Q: What does ML-r2SCAN give for Ba2Gd3As3S16 [P-1] (remark: without LO-TO splitting)?
A: The highest phonon wavenumber at q = 0 (without LO–TO splitting) is 471 cm⁻¹.

Task: estimate the ML-B3LYP result for Zr2GeO6 [P-31m] (remark: without LO-TO splitting).
Answer: highest phonon wavenumber at q = 0 (without LO–TO splitting) 715 cm⁻¹

Task: estimate the ML-r2SCANh result for Ge7Sb4O24 [Pmmm] (remark: without LO-TO splitting).
Answer: highest phonon wavenumber at q = 0 (without LO–TO splitting) 900 cm⁻¹

Task: estimate the ML-r2SCAN+rVV10 result for ThGe2P2Se9 [P41] (remark: without LO-TO splitting).
Answer: highest phonon wavenumber at q = 0 (without LO–TO splitting) 456 cm⁻¹